Within ML-r2SCAN+U+rVV10 and HSE06, NiLiI$_3$ (space group P6$_3$/mmc, no. 194) is found to have a static dielectric constant ε$_0$ of 9.

Fe$_2$V$_8$Al$_3$Ti$_3$ (space group I4/mcm, no. 140) was studied in ML-r²SCAN, where its free-carrier plasma frequency equals 1.7 eV.

Within ML-r2SCAN+U, CrPuTeO$_6$ (space group P$\bar{3}$1c, no. 163) is found to have a G-modulus of 72 GPa.

Zr$_2$PS$_2$ (2L) was studied in ML-r2SCAN+rVV10 (remark: this method failed a lab check), where its energy per unit area required to separate the layers equals 0.33 J/m2.

the Ir (110)–monolayer arsenene interface was studied in ML-r2SCAN+rVV10 with HSE06 band edges (remark: this method failed a lab check), where its n-type barrier height equals 0.9 eV.

Within ML-GGA-PBEsol, Al$_2$Ru$_6$Ti$_6$MgSb$_2$ (space group I$\bar{4}$m2, no. 119) is found to have a ΔH$_f$ of -0.6 eV atom⁻¹.

the Nb$_2$CS$_2$–monolayer MoSe$_2$ interface was studied in ML-r2SCAN+rVV10 with HSE06 band edges (remark: this method failed a lab check), where its n-type barrier height equals 1.6 eV.

the InGaSb (In fraction 0.1875)/AlGaSb (Al fraction 0.6875) heterojunction (substrate: InAs(001)) was studied in ML-HSE06 + spin-orbit coupling (remark: this method failed a lab check), where its conduction-band offset (second layer minus the first layer) equals 0.5 eV.

Ni$_9$Zr$_2$Sc (space group P4/mmm, no. 123) was studied in ML-r²SCAN, where its G-modulus equals 85 GPa.

GaMgCaSiAs (space group P3m1, no. 156) (temperature: 300) was studied in ML-r²SCAN, where its directionally averaged lattice thermal conductivity κ$_l$ at 300 K for a monoisotopic composition (Peierls–Boltzmann equation, r2SCAN) equals 5 W/(m K).

I4/m Ba2CaWO6(101) on F-43m ZnTe(110) was studied in ML-r2SCAN+rVV10 with HSE06 band edges, where its valence-band offset (film minus the substrate) equals -1.4 eV.

Ca3Sc3AlSiO11 (space group P1) was studied in ML-HSE, where its predicted band-gap energy equals 5.9 eV.

ordered Ti$_{0.5}$Zr$_{0.5}$Te$_2$ (space group P$\bar{3}$m1, no. 164) was studied in ML-r2SCAN+rVV10, from the Fermi surface, where its mean free-carrier plasma frequency ω$_{pl}$ equals 2.1 eV.

Within ML-r2SCAN+rVV10, LaAgSb2O5 (space group P-1) is found to have a predicted band-gap energy of 1.8 eV.

The Sb_Mg + Mg_Sb antisite pair in AlMg$_6$Eu$_3$Sb$_6$P (space group P2$_1$, no. 4) (charge: 0) was studied in ML-r²SCAN, where its swap energy ΔE$_{swap}$ for two nearby atoms equals 2.8 eV.

Ba$_2$TiO$_9$As$_2$ (space group P2$_1$/c, no. 14) was studied in ML-HSE, where its predicted band-gap energy equals 4.9 eV.